Machine-learning estimates, not calculations

- AlSb(111)B [F-43m] on NiTiO3(0001) [R-3]: ML-predicted r2SCAN+rVV10 work of separation 1.82 J/m²
- Pnma SrGd2O4(001) on Pm-3m KTaO3(110): ML-predicted r2SCAN+rVV10 work of separation 1.49 J/m²
- Ba3Nb2O8(0001) [R-3m] on Ag2SeO4(001) [Fddd]: ML-predicted r2SCAN+rVV10 work of separation 0.52 J/m²
- Li(111) [Im-3m] on NbAs(001) [I41md]: ML-predicted r2SCAN+rVV10 work of separation 2.43 J/m²
- R-3c Ni3C(10-14) on Pm-3m HoHg(111): ML-predicted r2SCAN+rVV10 work of separation 3.44 J/m²
- Si(110) [Fd-3m] on BaF2(110) [Fm-3m]: ML-predicted r2SCAN+rVV10 work of separation 0.45 J/m²
- Pd(111) [Fm-3m] on Ru(10-10) [P63/mmc]: ML-predicted r2SCAN+rVV10 work of separation 4.73 J/m²
- AlB2(10-12) [P6/mmm] on Pm(0001) [P63/mmc]: ML-predicted r2SCAN+rVV10 work of separation 3.21 J/m²
- Fddd TiGe2(111) on P42/mnm GeO2(100): ML-predicted r2SCAN+rVV10 (remark: this method failed a lab check: work of separation) work of separation 0.5 J/m²
- TiW(111) [Fd-3m] [bcc (111)] on Tm(10-10) [P63/mmc]: ML-predicted r2SCAN+rVV10 work of separation 3.63 J/m²
- Au(111) on Si-ended Mo3Si(110) (A15 structure): ML-predicted r2SCAN+rVV10 (remark: this method has passed no lab check, and failed one on pairs that react) work of separation 2.59 J/m²
- Pt(100) [Fm-3m] on Ba2PCl(01-12) [R-3m]: ML-predicted r2SCAN+rVV10 (remark: this method failed a lab check: work of separation) work of separation 1.01 J/m²
- Si2N2O(110) [Cmc21] on Ca3SnO(110) [Pm-3m]: ML-predicted r2SCAN+rVV10 work of separation 2.09 J/m²
- WTe2(001) [Pmn21] on W2C(101) [Pbcn]: ML-predicted r2SCAN+rVV10 work of separation 1.83 J/m²
- interface between Na(110) and CaCO3(10−14) (calcite type): ML-predicted r2SCAN+rVV10 (remark: this method failed a lab check: a work of adhesion's change between two substrates) work of separation 0.44 J/m²
- NaInSe2(10-14) [R-3m] on BaSnO3(100) [Pm-3m]: ML-predicted r2SCAN+rVV10 work of separation 1.28 J/m²
- YPt3(110) [Pm-3m] on NbN(10-10) [P-6m2]: ML-predicted r2SCAN+rVV10 work of separation 2.83 J/m²
- Pn-3m Cu2O(110) on Pm-3m CsBr(110): ML-predicted r2SCAN+rVV10 work of separation 1.08 J/m²
- Ta2C(0001) [P-3m1] on CoGe(001) [C2/m]: ML-predicted r2SCAN+rVV10 work of separation 4.61 J/m²
- Pmmn Cu3Ge(001) on Pnnm In4Se3(100): ML-predicted r2SCAN+rVV10 (remark: this method failed a lab check: work of separation) work of separation 1.37 J/m²
- Cu2GeTe3(101) [Imm2] on HfO2(101) [P42/nmc]: ML-predicted r2SCAN+rVV10 (remark: this method failed a lab check: work of separation) work of separation 0.8 J/m²
- PtIn2(111) [Fm-3m] on AuZn(110) [Pm-3m]: ML-predicted r2SCAN+rVV10 work of separation 1.7 J/m²
- HfSi2(010) [Cmcm] on ZrO2(101) [P42/nmc]: ML-predicted r2SCAN+rVV10 (remark: this method failed a lab check: work of separation) work of separation 1.56 J/m²
- interface between Cd(0001) and TiO2-ended SrTiO3(001) (cubic perovskite type): ML-predicted r2SCAN+rVV10 (remark: this method failed a lab check: a work of adhesion's change between two substrates) work of separation 0.69 J/m²
- Mo2GaC(0001) [P63/mmc] on SmSF(001) [P4/nmm]: ML-predicted r2SCAN+rVV10 (remark: this method failed a lab check: work of separation) work of separation 2.44 J/m²
- NbRu(111) [P4/mmm] on BeF2(10-10) [P3121]: ML-predicted r2SCAN+rVV10 (remark: this method failed a lab check: work of separation) work of separation 1.08 J/m²
- InS(100) [Pnnm] on LiI(100) [Fm-3m]: ML-predicted r2SCAN+rVV10 work of separation 0.17 J/m²
- Cmcm Pd3S(001) on P63/mmc Ru2B3(10-12): ML-predicted r2SCAN+rVV10 work of separation 3.28 J/m²
- NdHg(111) [Pm-3m] on Cu(111) [Fm-3m]: ML-predicted r2SCAN+rVV10 work of separation 2.17 J/m²
- P42/mnm MnF2(100) on P-3m1 ZrS2(0001): ML-predicted r2SCAN+rVV10 work of separation 0.27 J/m²
- W2C(010) [Pbcn] on ThIr5(0001) [P6/mmm]: ML-predicted r2SCAN+rVV10 work of separation 5.61 J/m²
- Zr2Si(101) [I4/mcm] on AgAlS2(110) [I-42d]: ML-predicted r2SCAN+rVV10 (remark: this method failed a lab check: work of separation) work of separation 1.9 J/m²